Estimates, from a fitted model

# ML-estimated band-gap energy [eV]
Na₃As₂S₈: 2.4
Zn₄B₁₁O₂₀Br₀.₄F₀.₆ (Cmc2₁): 6.9
GaSi₀.₈Ge₀.₂AgSe₄: 2.5
Cu₀.₁Ag₀.₉Br: 2.5
K₃Ce₀.₀₃Y₀.₉₇P₂O₈: 7.6
Ru0.87Ir0.13S2: 1.3
Ag2SCl6 (Fm-3m): 2.6
Sr₆Nb₄N₂O₁₃: 2.6